ML-r2SCAN+rVV10 predicts that H$_{44}$Si$_{45}$Zr$_{11}$ glass (mass density 2.091 g cm⁻³) (remark: a learned potential made the glass) has a formation energy per atom of 0.03 eV per atom.
ML-r2SCAN+rVV10 gives amorphous Ge22As22Se41Te15 (remark: a learned potential made the glass) a formation energy per atom of -0.06 eV per atom.
ML-r2SCAN+rVV10 predicts that amorphous Te–La–Ba–O (23.8 at.% Te, 10 at.% La, 1.8 at.% Ba and 64.4 at.% O) (remark: a learned potential made the glass) has a formation energy per atom of -1.93 eV per atom.
ML-r2SCAN+rVV10 gives amorphous As45Ta33Se22 (remark: a learned potential made the glass) a formation energy per atom of -0.42 eV per atom.